Machine-learning estimates, not calculations

ML-predicted r2SCAN+rVV10 predicts that Pnma SrNbO3(101) on P4/nmm BiOCl(001) (remark: this method failed a lab check: work of separation) has an interfacial work of separation of 1.2 J/m².